A fitted model's guesses for known or invented materials:

formula  theory  remark  electron barrier height [eV]
Fm-3m Pt(110) on P-4m2 Si3Sn(210) [diamond structure (310)]  ML-r2SCAN+rVV10 with HSE06 band edges  this method failed a lab check  0.41
InF3 (0001) with a Tl (10-11) overlayer  ML-r2SCAN+rVV10 with HSE06 band edges  this method failed a lab check  0.84
AlGaAs2 (100) [zincblende (110)] with an YAg (100) overlayer  ML-r2SCAN+rVV10 with HSE06 band edges  this method failed a lab check  0.82
Bi2GeTe4 (0001) with a Ta2N (11-2-1) overlayer  ML-r2SCAN+rVV10 with HSE06 band edges  this method failed a lab check  -0.33
Cu3NbSe4 (100) with a Ni2Si (100) overlayer  ML-r2SCAN+rVV10 with HSE06 band edges  this method failed a lab check  0.80
PdS (101) with an YSi (010) overlayer  ML-r2SCAN+rVV10 with HSE06 band edges  this method failed a lab check  -0.08
rhombohedral LaAlO3 (10-14) with a TiTc (110) overlayer  ML-r2SCAN+rVV10 with HSE06 band edges  this method failed a lab check  1.13
Al5C3N (0001) with a TaGe2 (0001) overlayer  ML-r2SCAN+rVV10 with HSE06 band edges  this method failed a lab check  0.73
AlGa3N4 (010) [wurtzite (11-20)] with an Ag (111) overlayer  ML-r2SCAN+rVV10 with HSE06 band edges  this method failed a lab check  1.55
CaO (100) with a LaNi2 (110) overlayer  ML-r2SCAN+rVV10 with HSE06 band edges  this method failed a lab check  1.37
K2SnCl6 (110) with an In (110) overlayer  ML-r2SCAN+rVV10 with HSE06 band edges  this method failed a lab check  0.15
Ba3P4 (100) with a PdAs2 (100) overlayer  ML-r2SCAN+rVV10 with HSE06 band edges  this method failed a lab check  0.54
4H SiC (11-20) with a PdCoO2 (01-12) overlayer  ML-r2SCAN+rVV10 with HSE06 band edges  this method failed a lab check  1.79
AlGaN2 (010) [wurtzite (10-10)] with a VN (100) overlayer  ML-r2SCAN+rVV10 with HSE06 band edges  this method failed a lab check  2.00
SiO2 (101) (I-42d) with a ThN (100) overlayer  ML-r2SCAN+rVV10 with HSE06 band edges  this method failed a lab check  2.10
CeO2 (110) with a V2AlC (0001) overlayer  ML-r2SCAN+rVV10 with HSE06 band edges  this method failed a lab check  0.69
hexagonal GaN (10-10) with a Pt2Si (112) overlayer  ML-r2SCAN+rVV10 with HSE06 band edges  this method failed a lab check  1.35
Cmcm CrB(010) on F-43m CdS(100)  ML-r2SCAN+rVV10 with HSE06 band edges  this method failed a lab check  0.45
Sr3P2O8 (0001) with an Au (100) overlayer  ML-r2SCAN+rVV10 with HSE06 band edges  this method failed a lab check  5.52
Cs2TeCl6 (100) with an Y3Ge4 (001) overlayer  ML-r2SCAN+rVV10 with HSE06 band edges  this method failed a lab check  0.89
Cu3PSe4 (110) with a PdSb2 (111) overlayer  ML-r2SCAN+rVV10 with HSE06 band edges  this method failed a lab check  0.53
SnF4 (001) with a Cr3C2 (001) overlayer  ML-r2SCAN+rVV10 with HSE06 band edges  this method failed a lab check  0.11
MgAl2Se4 (0001) with an YSi (010) overlayer  ML-r2SCAN+rVV10 with HSE06 band edges  this method failed a lab check  -0.13
FeGa3 (101) with a ZrB2 (10-11) overlayer  ML-r2SCAN+rVV10 with HSE06 band edges  this method failed a lab check  0.37